At the ML-r2SCAN, quasi-harmonic to first order level, Ti4C3Sb in R-3m, #166 shows an average linear CTE at 300 K (r2SCAN) of 8 ppm/K. At the ML-DFT (r2SCAN) level, SrNiIn2 in Pmm2, #25 shows an average linear thermal expansivity at T = 300 K of 17 ppm/K. At the ML-r2SCAN, quasi-harmonic to first order level, Nb2Ni3Ge in P63/mmc, #194 shows an average linear CTE at 300 K (r2SCAN) of 9 ppm/K. According to ML-r2SCAN, quasi-harmonic to first order, ZnAl2GeN4 in I-42m, #121 has an average linear CTE at 300 K (r2SCAN) of 4 ppm/K. At the ML-r2SCAN, quasi-harmonic to first order level, HfMg2TiB8 in P6/mmm, #191 shows an average linear CTE at 300 K (r2SCAN) of 7 ppm/K. At the ML-r2SCAN+rVV10, quasi-harmonic to first order level, Al2BiSb in Pna21, #33 shows an average linear CTE at 300 K (r2SCAN) of 5 ppm/K. At the ML-r2SCAN, quasi-harmonic to first order level, ScTiPd6 in P4/mmm, #123 shows an average linear CTE at 300 K (r2SCAN) of 11 ppm/K. At the ML-r2SCAN, quasi-harmonic to first order level, Y3PbC in Pm-3m shows an average linear CTE at 300 K (r2SCAN) of 9 ppm/K. According to ML-r2SCAN, quasi-harmonic to first order, La3Sc5O12 in Ia-3d, #230 has an average linear CTE at 300 K (r2SCAN) of 8 ppm/K. According to ML-r2SCAN, quasi-harmonic to first order, cadmium thioaluminate in Imma, #74 has an average linear CTE at 300 K (r2SCAN) of 6 ppm/K. According to ML-r2SCAN+rVV10, quasi-harmonic to first order, HoS2 in P-1, #2 has an average linear CTE at 300 K (r2SCAN) of 10 ppm/K. According to ML-DFT (r2SCAN), Ca3In9N4 in C2/m, #12 has an average linear thermal expansivity at T = 300 K of 16 ppm/K.